Within ML-r2SCAN+rVV10, Cmce P(010) on top of Pm-3m RuAl(100) (remark: this method failed a lab check) is found to have a work of separation of 4.23 J/m².
Within ML-r2SCAN+rVV10, Ia-3 Y2O3(110) on top of Fm-3m LuS(100) (remark: this method failed a lab check) is found to have a work of separation of 1.42 J/m².
Within ML-r2SCAN+rVV10, Fm-3m TaC(100) on top of P4/mbm Ta3B2(100) (remark: this method failed a lab check) is found to have a work of separation of 3.94 J/m².
Pm-3m VIr3(110) on top of Pnma LaLuO3(111) was studied in ML-r2SCAN+rVV10 (remark: this method failed a lab check), where its work of separation equals 2.49 J/m².
Within ML-r2SCAN+rVV10, R-3m SrSn2As2(0001) on Fm-3m Cs2O(110) (remark: this method failed a lab check) is found to have a work of separation of 0.53 J/m².
P42/mnm MgTa2O6(100) on top of P21/c Ca3WO6(001) was studied in ML-r2SCAN+rVV10 (remark: this method failed a lab check), where its work of separation equals 1.75 J/m².
C2/c Nb2O5(111) on top of Fd-3m Si(110), coincidence cell 2 was studied in ML-r2SCAN+rVV10 (remark: this method failed a lab check), where its work of separation equals 1.51 J/m².
Within ML-r2SCAN+rVV10, Pnma ThSe2(100) on Pnma YAlO3(100) (remark: this method failed a lab check) is found to have a work of separation of 1.04 J/m².
Pm-3m LaAlO3(110) on top of R-3 CaMgC2O6(10-14) was studied in ML-r2SCAN+rVV10 (remark: this method failed a lab check), where its work of separation equals 1.24 J/m².
Within ML-r2SCAN+rVV10, I-42d SiO2(100) on Pm-3m BaSnO3(100), fit 3 (remark: this method failed a lab check) is found to have a work of separation of 2.07 J/m².
Pm-3m SrMnO3(100) on top of P2/c GdTaO4(001) was studied in ML-r2SCAN+rVV10 (remark: this method failed a lab check), where its work of separation equals 2.14 J/m².
R-3c IrF3(01-12) on top of F-43m InP(110) was studied in ML-r2SCAN+rVV10 (remark: this method failed a lab check), where its work of separation equals 1.81 J/m².
Fm-3m BaSe(100) on top of P42/nmc ZrO2(100), coincidence cell 2 was studied in ML-r2SCAN+rVV10 (remark: this method failed a lab check), where its work of separation equals 0.81 J/m².
Within ML-r2SCAN+rVV10, I4/mmm Pt2Si(112) on top of R-3m SmSI(0001) (remark: this method failed a lab check) is found to have a work of separation of 0.32 J/m².
R3m BaTiO3(11-20) on Pnma YScO3(100) was studied in ML-r2SCAN+rVV10 (remark: this method failed a lab check), where its work of separation equals 2.75 J/m².
Within ML-r2SCAN+rVV10, Pnma Sb2S3(100) on top of Fm-3m NaCl(100), coincidence cell 2 (remark: this method failed a lab check) is found to have a work of separation of 0.18 J/m².